According to ML-r²SCAN and r²SCAN+rVV10, RbTbMgTe3 (Cmcm) has a static dielectric constant of 11.2.